Compound & Functional & Interface energy E_int [J/m²] \\
\hline
interface between AuZn and InGaP2 (110) & ML-DFT (r2SCAN) & 0.6 \\
interface between RuGa and ZnSe (110) & ML-DFT (r2SCAN) & 1.0 \\